Al7 Ni5 O12 (space group C2) by ML-r2SCAN+U shifted to the HSE06 gap → real part of the complex refractive index at 589 nm 2.44
ordered Hg0.5Cd0.5Te0.5S0.5 (space group I212121) by ML-r2SCAN+rVV10 shifted to the HSE06 gap → real part of the complex refractive index at 589 nm 3.02
Cs3 Rh2 Sb1 Se6 (space group P-1) by ML-r2SCAN shifted to the HSE06 gap → real part of the complex refractive index at 589 nm 3.27
Rb6(SeO5)(SeO4) (space group P41212) by ML-r2SCAN shifted to the HSE06 gap → real part of the complex refractive index at 589 nm 1.63
Ba2 Mo1 O6 Y1 (space group P-62m) by ML-r2SCAN+U shifted to the HSE06 gap → real part of the complex refractive index at 589 nm 2.21
C9H14Zr2O2 (space group P21) by ML-r2SCAN+rVV10 shifted to the HSE06 gap → real part of the complex refractive index at 589 nm 1.90
Cs2 O4 Te1 (space group Pnma) by ML-r2SCAN shifted to the HSE06 gap → real part of the complex refractive index at 589 nm 1.69
EuGaSi2O7 (space group C2) by ML-r2SCAN shifted to the HSE06 gap → real part of the complex refractive index at 589 nm 1.78
N6 Np1 Sc1 Sr2 (space group P21/m) by ML-r2SCAN+U shifted to the HSE06 gap → real part of the complex refractive index at 589 nm 3.42
F6 Ge2 O9 Pd1 Y4 (space group Cmcm) by ML-r2SCAN shifted to the HSE06 gap → real part of the complex refractive index at 589 nm 1.85
TlS4 (space group C2/m) by ML-r2SCAN+rVV10 shifted to the HSE06 gap → real part of the complex refractive index at 589 nm 3.07
RbRe3O6F10 (space group P-1) by ML-r2SCAN shifted to the HSE06 gap → real part of the complex refractive index at 589 nm 1.80
H4 K1 O8 P1 S1 (space group P21) by ML-r2SCAN+rVV10 shifted to the HSE06 gap → real part of the complex refractive index at 589 nm 1.52
GaInO3 (space group Pnma) by ML-r2SCAN shifted to the HSE06 gap → real part of the complex refractive index at 589 nm 2.05
K2LaBiS4 (space group P2/m) by ML-r2SCAN shifted to the HSE06 gap with spin–orbit coupling → real part of the complex refractive index at 589 nm 2.80
F8 Mo1 V1 (space group P21/c) by ML-r2SCAN+U shifted to the HSE06 gap → real part of the complex refractive index at 589 nm 1.79